Au (111)/BaTiF₆ (112̄0) interface
functional: ML-r2SCAN+rVV10 with HSE06 band edges
remark: this method failed a lab check
n-type SBH: 1.1 eV

Pm-3m Cu3Au(100) on I-42d MgSiAs2(001)
functional: ML-r2SCAN+rVV10 with HSE06 band edges
remark: this method failed a lab check
n-type SBH: 1.0 eV

Ti₅Si₃ (101̄0)/rhombohedral GeTe (112̄0) interface
functional: ML-r2SCAN+rVV10 with HSE06 band edges
remark: this method failed a lab check
n-type SBH: 0.5 eV

Fm-3m Cu(110) on P63/mmc Sc2O2S(0001)
functional: ML-r2SCAN+rVV10 with HSE06 band edges
remark: this method failed a lab check
n-type SBH: 0.9 eV